All results below come from a machine-learned surrogate that estimates what the named method would give; none is a calculation or measurement. Some random noise has been added.

We consider one silicon atom in place of a host Ge atom at the interface of Ge(110) with an overlayer of Ti5Si3 (Mn5Si3 type) (remark: an idealized interface), for which the ML-r²SCAN segregation energy per dopant atom is about 0.2 eV.
For an interstitial nickel atom placed at the Nb3Ge (A15)-on-Ge(111) interface (remark: an idealized interface), the segregation energy (negative when the best interface site is more stable than a site inside the semiconductor) expected from ML-r²SCAN is -1.66 eV.
The ML-r²SCAN result for the segregation energy per atom (most stable interface position minus a position inside the semiconductor) of the S_i defect where amorphous In0.8Nb0.2O1.7 meets Si(100) (remark: an idealized interface; a learned potential made the glass) is about -3.5 eV.
In the ML-r²SCAN description of the N_i defect placed at the YPt3 (relaxed from COD 1537937)-on-Ge(111) interface (remark: an idealized interface), the dopant segregation energy (positive if the dopant prefers the semiconductor interior to every interface site) is -1.9 eV.
This section concerns Ni on SiGe(110) with substitutional indium on the Si site at the interface (remark: an idealized interface), whose best-site segregation energy (interface minus semiconductor interior) in ML-r²SCAN is about -1.1 eV.
With ML-r²SCAN, the bulk-to-interface segregation energy for selenium at a site normally held by Si in the interfacial region of Ir2Si/Si(110) (remark: an idealized interface) is about -1.88 eV.
If you need the segregation energy (final minus initial energy as the dopant leaves the semiconductor interior for the best interface site) for carbon on a host lattice site at the interface that Si(111) forms with Rh (remark: an idealized interface), ML-r²SCAN gives -0.5 eV.
Q: What is the ML-r²SCAN interface segregation energy (referenced to the dopant inside the semiconductor, negative if the best interface site attracts it) for the ErSi (CrB type)/Ge(100) heterointerface hosting arsenic on the Ge sublattice (remark: an idealized interface)? A: -1.2 eV.
Within ML-r²SCAN, the segregation energy per dopant atom for the TaSi2/Ge(111) interface with the palladium interstitial (remark: an idealized interface) comes to -2.05 eV.
In the ML-r²SCAN description of silicon occupying one Ge site at the interface of Ge(111) with an overlayer of Sc (hcp) (remark: an idealized interface), the segregation energy per atom (most stable interface position minus a position inside the semiconductor) is -0.33 eV.
What does ML-r²SCAN give for the dopant segregation energy (best interface site relative to the semiconductor interior, negative if the interface is preferred) of an interface between Mo3Ge (A15) and Si(100) containing manganese at an interstitial site (remark: an idealized interface)? -2.55 eV.
We report the ML-r²SCAN segregation energy (final minus initial energy as the dopant leaves the semiconductor interior for the best interface site) for the B_i defect at the LaCu2/Si(100) interface (remark: an idealized interface) as -4.1 eV.
